None of the values below was calculated or measured; each is a machine-learned estimate of what the named method would yield. Some random noise has been added.

Next is substitutional S at the interface that Si(110) forms with Er3Si5 (AlB2 type with ordered vacancies) (remark: an idealized interface), where ML-estimated r²SCAN puts the interfacial dopant segregation energy at -4.00 eV.
Property: relaxed interfacial work of separation; system: the Ni(111)/tetragonal zirconia-type ZrO2(101) interface after the addition of Cl at a coverage of 0.56 ML (remark: not checked against measurements); ML-estimated r²SCAN value: 0.4 J/m2.
As for the Cl interstitial trapped by the ZnV complex in diamond cubic Si (Fd3̄m), the neutral-interstitial binding energy with ML-estimated HSE comes out at 4.3 eV.
In the case of the defect in diamond-cubic Ge (Fd-3m) made by adding an extra Hf atom between lattice sites to a vacancy decorated with two N on adjacent substitutional sites, the attachment energy (one extra neutral interstitial joining a neutral cluster, positive if bound) from ML-estimated HSE is 5.31 eV.
